Within ML-DFT-r2SCAN, intermetallic BaSrCa2Pd [P4/mmm, no. 123] is found to have an absorption cross section per unit volume of a small sphere in water from 700 to 1350 nm of 8.60 μm²/μm³.

Within ML-DFT-r2SCAN, intermetallic AlTl4Fe3Pt8 [P-4m2, no. 115] is found to have a plasmonic quality factor −ε_1/ε_2 at 633 nm of 0.17.